Machine-learning estimates for possibly hypothetical materials (not simulated directly).

We ran an ML model of the study of adsorption in HSE06+D4 (starting from r²SCAN's structures) on a (010)-oriented surface of Ru<sub>5</sub>C<sub>2</sub>P in Cmmm, No. 65 and found that its fluorine adsorption energy E<sub>ads</sub> at the HSE06-D4 level is -0.47 eV.
When a (131)-oriented surface of Nb<sub>6</sub>C<sub>5</sub> in C2/m, No. 12 is calculated with ML-BEEF-vdW, on RPBE's structures, the ΔE<sub>ads</sub> of O* (DFT, BEEF-vdW) is -1.27 eV.
We ran ML-RPBE on a (0001)-oriented surface of Sn<sub>6</sub>Ni<sub>6</sub>In<sub>9</sub>La<sub>11</sub> in P-3m1, No. 164 and found that its ΔE<sub>ads</sub>(OH) at the RPBE level is -1.34 eV.
When a (001)-oriented surface of CoFeAs<sub>3</sub>Te in P2<sub>1</sub>, No. 4 is calculated with an ML model of the study of adsorption in HSE06 (starting from r²SCAN's structures), the O adsorption energy (HSE06) is 1.06 eV.
When a (10-13)-oriented surface of Ti<sub>3</sub>Mg<sub>2</sub>N<sub>4</sub> in P-3m1, No. 164 is calculated with an ML model of the study of adsorption in HSE06+D4 (starting from r²SCAN's structures), the hydrogen adsorption energy E<sub>ads</sub> at the HSE06-D4 level is -1.21 eV.
When a (010)-oriented surface of Zn<sub>3</sub>Mg<sub>2</sub>CaTe<sub>6</sub> in Cc, No. 9 is calculated with an ML model of the study of adsorption in HSE06+D4 (starting from r²SCAN's structures), the E<sub>ads</sub> of CO (HSE06+D4) is -0.57 eV.
When the (10-11) surface of Y2Co3Sn3B4 in P6/mmm is calculated with ML-RPBE, the RPBE ΔE<sub>ads</sub>(*H) is -0.47 eV.
When a (101)-oriented surface of Rh<sub>4</sub>Fe<sub>12</sub>Sc<sub>4</sub>K<sub>9</sub>Cs<sub>3</sub> in Immm, No. 71 is calculated with an ML model of the study of adsorption in HSE06 (starting from r²SCAN's structures), the H adsorption energy (HSE06) is -0.55 eV.
We ran an ML model of the study of adsorption in HSE06+D4 (starting from r²SCAN+rVV10's structures) on the tetragonal SmPt3Ge(001) surface in P4mm, No. 99 and found that its sulfur adsorption energy E<sub>ads</sub> at the HSE06-D4 level is -2.35 eV.
When a (001)-oriented surface of PtNaGe in Pnma, No. 62 is calculated with an ML model of the study of adsorption in HSE06 (starting from r²SCAN's structures), the energy of adsorption of CO from the Heyd–Scuseria–Ernzerhof (HSE06) functional is -0.89 eV.
We ran ML-RPBE on a (011)-oriented surface of CuZr<sub>6</sub>C<sub>4</sub> in Cmcm, No. 63 and found that its RPBE ΔE<sub>ads</sub>(*Cl) is -2.80 eV.
When the (011) surface of Hf2Zn3Ga in Pmm2 is calculated with ML-RPBE, the RPBE ΔE<sub>ads</sub>(*N) is -1.68 eV.
When a (10-12)-oriented surface of ScNaTe<sub>2</sub> in P-3m1, No. 164 is calculated with ML-r2SCAN, the OH adsorption energy (r2SCAN) is -0.05 eV.
We ran ML-r2SCAN on a (001)-oriented surface of SnIn<sub>5</sub> in C2/m, No. 12 and found that its E<sub>ads</sub>(F) from r2SCAN is -0.40 eV.
We ran an ML model of the study of adsorption in HSE06+D4 (starting from r²SCAN's structures) on a (110)-oriented surface of Ga<sub>2</sub>Co<sub>6</sub>Ba<sub>3</sub> in Im-3m, No. 229 and found that its nitrogen adsorption energy E<sub>ads</sub> at the HSE06-D4 level is -1.28 eV.
When the (11-1) surface of Sr2GeSi2 in C2/m is calculated with an ML model of the study of adsorption in HSE06+D4 (starting from r²SCAN's structures), the E<sub>ads</sub> of CO (HSE06+D4) is -0.94 eV.